Learned estimates of DFT results for real and hypothetical materials (not simulated directly).

* GaAs0.125P0.875/In0.4375Ga0.5625P interface, (001) orientation, at the in-plane lattice constant of In0.9625Ga0.0375P: ML-HSE06 + SOC (remark: this method failed a lab check) CBM of the second layer relative to the first layer 0.15 eV
* CdZn3S4 (P-43m), Al on Zn's site: ML-r²SCAN with HSE06 band edges (remark: further charges may be stable) (0/+) thermodynamic transition level above the valence band edge 2.89 eV
* TiWRe(130) slab (Cmcm): ML-r2SCAN γ_surf 3.54 J/m2
* IrCo6Sn(110) slab (Fm-3m): ML-r2SCAN electron work function 4.43 eV
* NiS2O7 (P-1): ML-r²SCAN+U me* 22.0 m_0
* NiAs2 contact on GaAs (110): ML-r2SCAN γ_int 1.03 J/m2
* amorphous SiO2/HfO2 with an oxide layer of 75% Ac and 25% Mo: ML-r2SCAN (remark: a learned potential made the glass; this method failed a lab check; the HfO2 is largely crystalline) shift in threshold voltage -0.528 V
* ScPd2Ga on InGaP2(110): ML-r2SCAN γ_int 0.36 J/m2
* Ca3Ga2F12 (Ia-3d): ML-r2SCAN enthalpy of formation -3.59 eV atom⁻¹
* selenospinel CuRh2Se4(100) slab: ML-r2SCAN E_ads of H2O (r2SCAN) -0.57 eV
* amorphous Sb15Ga11Se74: an ML model of a learned potential mass density ρm 4.78 g cm⁻³
* amorphous As48Si9Se43: ML-r²SCAN+D3 (remark: a learned potential made the glass) energy of formation (E_form) -0.07 eV atom⁻¹
* Na6MnO4 (P63mc): ML-r²SCAN+U and HSE06 static relative permittivity 8.6
* amorphous Si–Al–Y–O–N (21 at.% Si, 11.7 at.% Al, 7.7 at.% Y, 36.3 at.% O and 23.2 at.% N): ML-r2SCAN (remark: a learned potential made the glass) energy of formation (E_form) -2.36 eV atom⁻¹
* MgH4Te (Pmn21): ML-r²SCAN+rVV10 incompressibility 16.0 GPa
* Sb2MnS4 (C2/m): ML-r2SCAN shear modulus of elasticity 13.0 GPa
* amorphous GeSiPTe (atomic ratio Ge:Si:P:Te = 15:32:23:30): ML-r²SCAN+rVV10 (remark: a learned potential made the glass) material density 4.09 g cm⁻³
* Fm-3m TiN(100) on Fm-3m CaTe(100): ML-r²SCAN+rVV10 with HSE06 band edges (remark: this method failed a lab check) n-type Schottky barrier height 0.42 eV
* C8H8NO9Pr (P-1): ML-r²SCAN+rVV10 incompressibility 32.6 GPa
* Ba4Ag2Au (C2/m): ML-r2SCAN estimated Eg 0.00 eV
* C14H14ZnCl2N2O (P-1): ML-r²SCAN+rVV10 me* 7.5 m_0
* Ti2Bi6Al (C2/m): ML-r2SCAN estimated Eg 0.00 eV
* monolayer WSe2 on Sb(01-12): ML-r²SCAN+rVV10 Wad (unrelaxed) 0.35 J/m2
* amorphous Ge–Al–O–N (20.9 at.% Ge, 19.3 at.% Al, 37.7 at.% O and 22.1 at.% N): an ML model of a learned potential mass density ρm 3.60 g cm⁻³